Output of a DFT surrogate for real and hypothetical materials (not simulated directly).

[ML-r²SCAN+rVV10] NaYSeS (R3m): hole mass = 0.93 m0
[ML-r2SCAN] orthorhombic RhPaGe (Pnma, No. 62): ΔHf = -0.87 eV per atom